To the reader: each result here is what a machine-learned model estimates the named functional would give, not a calculation or measurement. Some random noise has been added.

For a film of In(101) on BaF$_{2}$(111) (fluorite structure) with Cl at 1/4 monolayer coverage at the interface (remark: not checked against measurements), we find the surrogate r2SCAN relaxed work of separation to be about 0.3 J m-2.
With the surrogate r2SCAN functional, the segregation energy (minimum dopant energy over interface sites minus its energy within the semiconductor) for the In/Ge(111) interface with substitutional Sn (remark: an idealized interface) works out to 0.0 eV.
We consider the TiAl(101)/Hf-terminated SrHfO$_{3}$(101) (orthorhombic perovskite structure) interface with a sheet density of 1.2e15 B atoms per cm² (remark: not checked against measurements), for which the surrogate r2SCAN impurity-modified work of separation is 1.3 J m-2.
Based on surrogate r2SCAN, the work of adhesion (energy per area to part the interface into relaxed surfaces, leaving the impurity where the energy is lower) for the TiAl(101)-on-Ti-terminated Ti$_{5}$Si$_{3}$(10$\bar{1}$1) (Mn5Si3 structure) interface carrying 1.1e15 atoms/cm² of F (remark: not checked against measurements) is estimated at 1.0 J m-2.
Applied to a P dopant on an O site neighboring interstitial Fe (P(O)–Fe(i)) in magnesia (Fm-3m), surrogate HSE06 gives the binding energy (positive means attraction) for neutral pair from neutral constituents as about 5.55 eV.
Here the relaxed separation work (lower of the values for leaving the impurity on the film or on the substrate) for Au(111) on SiC(110) (zinc blende structure) with 10.7 atoms of H per square nanometre trapped beneath the film (remark: this method failed its lab check) is given by surrogate r2SCAN+rVV10 as about 0.40 J m-2.
For reference, the surrogate HSE06 binding energy (neutral pair from neutral constituents, energy released on pairing) for a fluorine–nitrogen defect pair (Fᵢ–N_Te) in cubic ZnTe is 0.6 eV.
For the complex binding energy (energy cost of separating the pair) for neutral pair from neutral constituents for a pair made of a vanadium dopant on a zinc site and an oxygen dopant on a tellurium site in ZnTe, the surrogate HSE06 value is 1.6 eV.
With exchange and correlation described by surrogate r2SCAN, the interfacial segregation energy (energy at the preferred interface site, taking the semiconductor interior as zero) for an interstitial Sc atom at the junction of ErAu and SiGe(110) (remark: an idealized interface) is -2.5 eV.
In the surrogate r2SCAN description of an interface holding 4.2 Zr atoms per square nanometre between Cr(110) and VN(110) (rock salt structure) (remark: not checked against measurements), the relaxed work of adhesion is 2.4 J m-2.
The surrogate r2SCAN+rVV10 value of the relaxed separation energy per unit area for an overlayer of Pt(001) on SrMoO$_{4}$(112) (scheelite structure) with N at 0.69 monolayer coverage at the buried interface (remark: this method failed a lab check: a work of adhesion's change between two substrates) is 0.51 J m-2.
In this work, the segregation energy for an interstitial Mo atom at the interface that Si(100) forms with La (remark: an idealized interface) at the surrogate r2SCAN level is -1.94 eV.
For arsenic incorporated on the carbon sublattice paired with aluminum in an interstitial position (As_C–Al_i) in 4H-carborundum, the surrogate HSE06 pair binding energy for neutral defects (positive = bound) is -0.14 eV.
For an interface between Hf$_{3}$Ge$_{2}$ and Ge(110) containing one Fe atom in an interstitial position (remark: an idealized interface), the bulk-to-interface transfer energy (dopant energy at the best interface site minus that in the semiconductor) expected from surrogate r2SCAN is -2.75 eV.
Within surrogate r2SCAN, the solute segregation energy (energy with the dopant at its preferred interface site less that with it in the semiconductor) for the Se-on-Si substitution sitting between the TiAl$_{3}$ film and the Si(100) surface (remark: an idealized interface) comes to -1.7 eV.
The surrogate HSE06 value of the binding energy (positive if they attract) (between neutral defects) for the Ge-Ni pair (Ge_Ga–Niᵢ) in CuAu-I ordered InGaAs₂ (alloy in an ordered configuration) is about 0.5 eV.
Question: For the complex formed when an interstitial Au atom joins the B3V cluster in Si, what is the sequential binding energy (energy with which the preformed neutral cluster holds one further neutral interstitial) in surrogate HSE06? Answer: 4.8 eV.
